1. CaAu₂O₄ in R-3m, No. 166: ML-r²SCAN shifted to the HSE06 gap α_dir(589 nm) 0.0 per μm
2. Sr₂MnN₃ in P-1, No. 2: ML-r²SCAN shifted to the HSE06 gap α_dir(589 nm) 9.7 per μm
3. CdCu₂NiAs₄O₁₄ in P-1, No. 2: ML-r²SCAN shifted to the HSE06 gap α_dir(589 nm) 0.0 per μm
4. Ca3B7O13F in R3c: ML-r²SCAN shifted to the HSE06 gap α_dir(589 nm) 0.0 per μm
5. InGa₂AlO₆ in C2/c, No. 15: ML-r²SCAN shifted to the HSE06 gap α_dir(589 nm) 0.0 per μm
6. RbBrI2 in P4/mmm: ML-r²SCAN shifted to the HSE06 gap+SOC α_dir(589 nm) 0.5 per μm
7. RbPbRuCl₆ in C2, No. 5: ML-r²SCAN+rVV10 shifted to the HSE06 gap α_dir(589 nm) 0.4 per μm
8. Cs₂(N₃)Cl in P4/mbm, No. 127: ML-r²SCAN+rVV10 shifted to the HSE06 gap α_dir(589 nm) 0.0 per μm
9. Li₁₀MnGa₂O₉ in Pnma, No. 62: ML-r²SCAN+U shifted to the HSE06 gap α_dir(589 nm) 0.0 per μm
10. Rb₃Ba₄(CO₃)₃F₅ in P6₃mc, No. 186: ML-r²SCAN shifted to the HSE06 gap α_dir(589 nm) 0.0 per μm
11. Sr3PN in Pm-3m: ML-r²SCAN shifted to the HSE06 gap α_dir(589 nm) 5.2 per μm
12. Li₄CdSn₂S₇ in Cc, No. 9: ML-r²SCAN shifted to the HSE06 gap α_dir(589 nm) 0.0 per μm
13. TeSeO₄ in Cc, No. 9: ML-r²SCAN shifted to the HSE06 gap α_dir(589 nm) 0.0 per μm
14. BaCaMgP₂ in Cmc2₁, No. 36: ML-r²SCAN+rVV10 shifted to the HSE06 gap α_dir(589 nm) 1.8 per μm
15. C22H28I2N4O2PtCr2 in P-1: ML-r²SCAN+rVV10 shifted to the HSE06 gap α_dir(589 nm) 0.0 per μm
16. CsMgInF6 in Pna21: ML-r²SCAN shifted to the HSE06 gap+SOC α_dir(589 nm) 0.0 per μm